Machine-learning estimates, not calculations

Compound & Functional & Remark & Interfacial work of separation [J m-2] \\
\hline
hexagonal NiSb(101̄1) deposited on hexagonal NbB₂(112̄0) & surrogate r²SCAN+rVV10 & - & 3.46 \\
Cmc21 K2Se3(110) on P3121 Se(10-10) & surrogate r²SCAN+rVV10 & - & 0.27 \\
monoclinic TaAs₂(101̄) deposited on cubic Ca(111) & surrogate r²SCAN+rVV10 & - & 2.3 \\
Cmcm ScGe2(001) on Im-3m Fe(110) & surrogate r²SCAN+rVV10 & - & 3.18 \\
I4/mcm W5Si3(101) on R-3 ZnSnF6(01-12) & surrogate r²SCAN+rVV10 & this method failed a lab check: work of separation & 1.17 \\
tetragonal MoB(001) deposited on monoclinic Zn₃Mo₂O₉(101) & surrogate r²SCAN+rVV10 & this method failed a lab check: work of separation & 1.13 \\
monoclinic Pd₇Se₂(101̄) deposited on orthorhombic HfSi(210) & surrogate r²SCAN+rVV10 & - & 3.23 \\
hexagonal V₂AlC(0001) deposited on cubic Ta(100) & surrogate r²SCAN+rVV10 & - & 4.53 \\
hexagonal HfB₂(101̄1) deposited on hexagonal GaN(101̄0) & surrogate r²SCAN+rVV10 & this method failed a lab check: work of separation & 2.28 \\
orthorhombic Hf₃AlN(010) deposited on cubic MgSe₂(110) & surrogate r²SCAN+rVV10 & this method failed a lab check: work of separation & 3.78 \\
cubic TiIr₃(100) deposited on hexagonal Tm(101̄0) & surrogate r²SCAN+rVV10 & - & 4.83 \\
F-43m ZnSe(110) on Pnma Sr3GeO(100) & surrogate r²SCAN+rVV10 & - & 1.38 \\